Estimates for ideal, clean interfaces

We ran ML-estimated r2SCAN+rVV10 on cubic KMgF$_3$(100) deposited on rhombohedral NaHoS$_2$(10$\bar{1}$4) and found that its work of separation is 1.11 J/m².
We ran ML-estimated r2SCAN+rVV10 on TiSi$_2$(111) [Fddd] deposited on orthorhombic BaCl$_2$(100) (remark: this method failed a lab check: work of separation) and found that its work of separation is 0.33 J/m².
When Fd-3m TiW(100) [bcc (100)] on Pnnm CrB4(100) is calculated with ML-estimated r2SCAN+rVV10, the work of separation is 5.87 J/m².
When orthorhombic Cu$_2$SnTe$_3$(010) deposited on orthorhombic YFeO$_3$(100) is calculated with ML-estimated r2SCAN+rVV10 (remark: this method failed a lab check: work of separation), the work of separation is 0.6 J/m².
When Pnma HfSi(210) on Fm-3m Ar(100) is calculated with ML-estimated r2SCAN+rVV10 (remark: this method failed a lab check: work of separation), the work of separation is 0.17 J/m².
We ran ML-estimated r2SCAN+rVV10 on the interface between Ce(111) and Ta-terminated tungsten carbide-structured TaN(0001) (remark: this method has passed no lab check, and failed one on pairs that react) and found that its work of separation is 3.64 J/m².
When fcc Pt(110) deposited on cubic KTaO$_3$(110) is calculated with ML-estimated r2SCAN+rVV10 (remark: this method failed a lab check: work of separation), the work of separation is 1.52 J/m².
We ran ML-estimated r2SCAN+rVV10 on Pm-3m KZnF3(110) on Pnma LaRhO3(001) and found that its work of separation is 2.06 J/m².
We ran ML-estimated r2SCAN+rVV10 on fcc Ag(100) deposited on CaFe2O4-type SrY$_2$O$_4$(001) (remark: this method failed a lab check: work of separation) and found that its work of separation is 0.98 J/m².
We ran ML-estimated r2SCAN+rVV10 on B$_{27}$-TiB(101) deposited on rhombohedral Bi$_2$Te$_3$(0001) (remark: this method failed a lab check: work of separation) and found that its work of separation is 2.6 J/m².
We ran ML-estimated r2SCAN+rVV10 on tetragonal CuMnAs(100) deposited on tetragonal Sn(100) and found that its work of separation is 1.48 J/m².
We ran ML-estimated r2SCAN+rVV10 on the interface between Al(001) and Pd$_2$Si(11$\bar{2}$1) (remark: this method has passed no lab check, and failed one on pairs that react) and found that its work of separation is 2.71 J/m².
When tetragonal TiAl(001) deposited on rhombohedral CdCl$_2$(0001) is calculated with ML-estimated r2SCAN+rVV10 (remark: this method failed a lab check: work of separation), the work of separation is 2.05 J/m².
We ran ML-estimated r2SCAN+rVV10 on cubic V$_3$Sb(100) deposited on tetragonal Hf$_3$Te$_2$(001) and found that its work of separation is 1.21 J/m².
We ran ML-estimated r2SCAN+rVV10 on P63/mmc Tc(10-10) on R-3m KYS2(10-14) (remark: this method failed a lab check: work of separation) and found that its work of separation is 1.73 J/m².
We ran ML-estimated r2SCAN+rVV10 on body-centered tetragonal In(001) deposited on cubic Li$_2$Te(111) (remark: this method failed a lab check: work of separation) and found that its work of separation is 0.38 J/m².
When bcc Cs(111) deposited on hexagonal Zr$_5$Al$_3$C(0001) is calculated with ML-estimated r2SCAN+rVV10, the work of separation is 0.85 J/m².
When D03 LaMg$_3$(111) deposited on layered antiperovskite Na$_4$OI$_2$(001) is calculated with ML-estimated r2SCAN+rVV10 (remark: this method failed a lab check: work of separation), the work of separation is 0.36 J/m².
When I4/mcm Cr5B3(101) on Pnnm CrB4(101) is calculated with ML-estimated r2SCAN+rVV10, the work of separation is 4.74 J/m².
When the interface between V(110) and MgTiO$_3$(0001) is calculated with ML-estimated r2SCAN+rVV10 (remark: this method failed a lab check: a work of adhesion's change between two substrates), the work of separation is 2.13 J/m².
We ran ML-estimated r2SCAN+rVV10 on cubic PdCu$_3$(111) deposited on cubic BaS(100) (remark: this method failed a lab check: work of separation) and found that its work of separation is 1.06 J/m².
We ran ML-estimated r2SCAN+rVV10 on cubic NbO(110) deposited on CsCl-type TbZn(100) and found that its work of separation is 3.03 J/m².
We ran ML-estimated r2SCAN+rVV10 on tetragonal Ti$_5$Te$_4$(110) deposited on tetragonal HfO$_2$(001) (remark: this method failed a lab check: work of separation) and found that its work of separation is 1.02 J/m².
When orthorhombic YGe(111) deposited on tetragonal ZrSiS(001) is calculated with ML-estimated r2SCAN+rVV10, the work of separation is 1.17 J/m².
We ran ML-estimated r2SCAN+rVV10 on post-perovskite CaPtO$_3$(010) deposited on SnSe(111) [Cmcm] and found that its work of separation is 1.52 J/m².
We ran ML-estimated r2SCAN+rVV10 on rhombohedral Sb(0001) deposited on hexagonal Nb$_4$AlC$_3$(0001) and found that its work of separation is 1.9 J/m².
When P63/mcm Nb5N6(0001) on C2/c ZnSiO3(100) is calculated with ML-estimated r2SCAN+rVV10 (remark: this method failed a lab check: work of separation), the work of separation is 3.3 J/m².
When tetragonal Pd$_4$Se(100) deposited on monoclinic Ga$_2$O$_3$(100) is calculated with ML-estimated r2SCAN+rVV10 (remark: this method failed a lab check: work of separation), the work of separation is 1.13 J/m².
We ran ML-estimated r2SCAN+rVV10 on P42/mnm RuO2(100) on Immm Rb2PtS2(011) (remark: this method failed a lab check: work of separation) and found that its work of separation is 0.66 J/m².
We ran ML-estimated r2SCAN+rVV10 on fcc Cu(100) deposited on cubic YbHg(110) and found that its work of separation is 2.58 J/m².
When bcc Na(110) deposited on delafossite PtCoO$_2$(01$\bar{1}$2) is calculated with ML-estimated r2SCAN+rVV10, the work of separation is 1.5 J/m².
When the interface between Fe(110) and β-silicon nitride-structured Si$_3$N$_4$(0001) is calculated with ML-estimated r2SCAN+rVV10 (remark: this method failed its lab check), the work of separation is 3 J/m².